* TaAg3Se4 in P-43m: ML-GW (G₀W₀@r²SCAN) estimated VBM–CBM gap 2.71 eV
* Mn4PaEr3Si4 in P-4m2: ML-DFT-r2SCAN (remark: 4f levels left out) estimated VBM–CBM gap 0.00 eV
* MgGeP2 (001) [I-42d] on BeO2H2 (001) [P212121]: ML-r²SCAN+rVV10 (remark: this method failed a lab check) work per unit area to separate the interface into two free surfaces 0.88 J/m^2
* a-P0.7Y0.3O1.6N0.4/4H-SiC insulator-semiconductor interface: ML-r²SCAN with hybrid band edges (remark: a learned potential made the glass; this method failed a lab check) conduction band step from 4H-SiC to P0.7Y0.3O1.6N0.4 3.06 eV
* SnCd3Hg3TlSb3Se12 in R3, temperature: 300: ML-r²SCAN+rVV10 r2SCAN-BTE orientationally averaged lattice thermal conductivity at 300 K in the isotopically pure limit 0.253 W/m-K
* amorphous Zn53Y26Si21 oxynitride with 50% N: ML-r²SCAN+rVV10 (remark: a learned potential made the glass) Young modulus 113 GPa
* Mo2ZnO7 in Ccce, (010)-oriented surface: ML-DFT-r2SCAN surface energy σ 0.14 J/m^2
* Sr2ZnCoO4 in P63/mmc: ML-r²SCAN+U bulk modulus B 106 GPa
* MoC (10−11) with an Ag (111) overlayer: ML-r²SCAN+rVV10 (remark: this method failed a lab check) reversible work per unit area to separate the interface into two free surfaces 2.33 J/m^2
* ThNd3N4 in Cmmm: ML-DFT-r2SCAN formation enthalpy -1.70 eV atom⁻¹
* Ag3Rb3Sb2 in R-3m: ML-r²SCAN+rVV10 formation enthalpy -0.40 eV atom⁻¹
* Ir2In9Zn3Nb6Ba6 in P-3m1: ML-DFT-r2SCAN estimated VBM–CBM gap 0.00 eV